Estimates for ideal, clean interfaces

orthorhombic Pd₂B(010) grown on cubic HoTl(111) by ML-estimated r2SCAN+rVV10 → work of separation 3.1 J/m²
Sr(111)/Ti-terminated Ti₃AlC₂(0001) (312 MAX type) interface by ML-estimated r2SCAN+rVV10 (remark: this method has passed no lab check, and failed one on pairs that react) → work of separation 1.8 J/m²